Machine-learning estimates, not calculations

P42/mnm TaO2(110) on Fm-3m La(111) was studied in estimated r²SCAN+rVV10, where its work of interfacial separation equals 2.44 J/m². Within estimated r²SCAN+rVV10, hexagonal YB₂(101̄0) on top of body-centered cubic Mo(100) is found to have a work of interfacial separation of 7.11 J/m². P4/nmm HfSiS(001) on Fm-3m Au(100) was studied in estimated r²SCAN+rVV10, where its work of interfacial separation equals 0.85 J/m². Within estimated r²SCAN+rVV10, tetragonal TiAl(101) on top of monoclinic PbTi₃O₇(001) (remark: this method failed a lab check: work of separation) is found to have a work of interfacial separation of 2.12 J/m². Within estimated r²SCAN+rVV10, Pnma Ni2Si(100) on P63/mmc Be(10-11) is found to have a work of interfacial separation of 3.81 J/m². Within estimated r²SCAN+rVV10, B2 PrHg(110) on top of α-Co₂Si(100) is found to have a work of interfacial separation of 3.58 J/m². Within estimated r²SCAN+rVV10, cubic Ge(100) on top of hexagonal TlInS₂(0001) is found to have a work of interfacial separation of 0.61 J/m². Within estimated r²SCAN+rVV10, cubic ZrMo₂(100) on top of tetragonal NbP(001) is found to have a work of interfacial separation of 4.74 J/m². rhombohedral KErS₂(101̄1) on top of orthorhombic PbBr₂(101) was studied in estimated r²SCAN+rVV10, where its work of interfacial separation equals 0.52 J/m². tetragonal Sn(101) on top of cubic Y₂O₃(110) was studied in estimated r²SCAN+rVV10 (remark: this method failed a lab check: work of separation), where its work of interfacial separation equals 0.85 J/m². R-3c Ni3C(01-12) on Pm-3m NiAl(110) was studied in estimated r²SCAN+rVV10, where its work of interfacial separation equals 3.97 J/m². CrSi2-type NbGe₂(0001) on top of tetragonal Cu₂HgSiTe₄(001) was studied in estimated r²SCAN+rVV10 (remark: this method failed a lab check: work of separation), where its work of interfacial separation equals 1.27 J/m². Within estimated r²SCAN+rVV10, tetragonal BaTe₃(001) on top of B3 BeTe(100) is found to have a work of interfacial separation of 1.11 J/m². hcp Er(0001) on top of C49 ZrSi₂(001) was studied in estimated r²SCAN+rVV10, where its work of interfacial separation equals 3.04 J/m². Within estimated r²SCAN+rVV10, P4/mmm MnIr(112) on P4/nmm SmSF(001) (remark: this method failed a lab check: work of separation) is found to have a work of interfacial separation of 1.76 J/m². Within estimated r²SCAN+rVV10, trigonal TiTe₂(0001) on top of tetragonal Nb₃B₂(110) is found to have a work of interfacial separation of 1.96 J/m². I4/mcm Hf2Ge(101) on I4/mmm Sm2O2Te(103) was studied in estimated r²SCAN+rVV10 (remark: this method failed a lab check: work of separation), where its work of interfacial separation equals 1.57 J/m². Within estimated r²SCAN+rVV10, Pnnm CrB4(001) on P6/mmm NbB2(0001) is found to have a work of interfacial separation of 5.26 J/m². Within estimated r²SCAN+rVV10, cubic LaPd₃(111) on top of trigonal CaMg₂As₂(0001) (remark: this method failed a lab check: work of separation) is found to have a work of interfacial separation of 1.36 J/m². monoclinic Pd₇Se₂(001) on top of orthorhombic Ti₆Ge₅(010) was studied in estimated r²SCAN+rVV10, where its work of interfacial separation equals 3.63 J/m². P4/nmm SnO(001) on P63/mmc LaSeF(10-10) was studied in estimated r²SCAN+rVV10, where its work of interfacial separation equals 0.32 J/m². Pm-3n W(100) on Fm-3m Pb(110) was studied in estimated r²SCAN+rVV10, where its work of interfacial separation equals 2.64 J/m². Fd-3m CoAl2O4(100) on Fm-3m NaBr(100) was studied in estimated r²SCAN+rVV10, where its work of interfacial separation equals 0.86 J/m². orthorhombic Pd₂B(010) on top of tetragonal Y₂BiO₂(001) was studied in estimated r²SCAN+rVV10, where its work of interfacial separation equals 2.7 J/m². cubic MgAg(111) on top of L21 Co₂MnGe(110) was studied in estimated r²SCAN+rVV10, where its work of interfacial separation equals 2.41 J/m². Within estimated r²SCAN+rVV10, rhombohedral NiS(101̄1) on top of tetragonal SnF₄(001) (remark: this method failed a lab check: work of separation) is found to have a work of interfacial separation of 0.28 J/m². monoclinic BiO₂(111) on top of rhombohedral YOF(0001) was studied in estimated r²SCAN+rVV10, where its work of interfacial separation equals 1.14 J/m². Within estimated r²SCAN+rVV10, rhombohedral Sr₂NBr(101̄4) on top of trigonal HfS₂(0001) is found to have a work of interfacial separation of 0.53 J/m². Within estimated r²SCAN+rVV10, D0a Cu₃Al(100) on top of cubic ScB₁₂(111) is found to have a work of interfacial separation of 4.24 J/m². Within estimated r²SCAN+rVV10, C2/m TaAs2(10-1) on F-43m InSb(110) (remark: this method failed a lab check: work of separation) is found to have a work of interfacial separation of 0.64 J/m². Within estimated r²SCAN+rVV10, tetragonal InBi(102) on top of B2 TbZn(110) is found to have a work of interfacial separation of 1.61 J/m². Within estimated r²SCAN+rVV10, Fm-3m GeTe(100) on Cmme Pb2OClF(010) is found to have a work of interfacial separation of 0.36 J/m².